# Surrogate-model predictions for materials that may not exist

Pt4MgMn2 (space group P-1, No. 2) / ML-r²SCAN / maximum spin moment within an atomic sphere: 4.02 μB